Surrogate-model predictions

According to estimated r2SCAN+rVV10, Fm-3m HfC(100) grown on Pm-3m ErMg(100) has an ideal work of separation (W_sep) of 2.32 J/m².
At the estimated r2SCAN+rVV10 level, Pm-3m Ni3Si(111) grown on R-3m Sb2Te3(0001) (remark: this method failed a lab check: work of separation) shows an ideal work of separation (W_sep) of 1.34 J/m².
According to estimated r2SCAN+rVV10, CoAl(110) on CaWO4(112) (scheelite structure) (remark: this method failed a lab check: a work of adhesion's change between two substrates) has a separation work of 0.78 J/m².
At the estimated r2SCAN+rVV10 level, Pm-3m YZn(110) grown on Pmmn Ag3Sn(100) shows an ideal work of separation (W_sep) of 2.12 J/m².
According to estimated r2SCAN+rVV10, Pm-3m YbHg(100) grown on Pa-3 MgTe2(100) (remark: this method failed a lab check: work of separation) has an ideal work of separation (W_sep) of 2.68 J/m².
At the estimated r2SCAN+rVV10 level, Cmcm YGe(010) grown on P63/mmc TaS2(0001) shows an ideal work of separation (W_sep) of 2.33 J/m².
At the estimated r2SCAN+rVV10 level, I4/mmm In(110) grown on Fm-3m K2O(110) (remark: this method failed a lab check: work of separation) shows an ideal work of separation (W_sep) of 0.93 J/m².
At the estimated r2SCAN+rVV10 level, R-3m RbHoSe2(10-14) on I-42d AgGaTe2(110) shows an ideal work of separation (W_sep) of 0.43 J/m².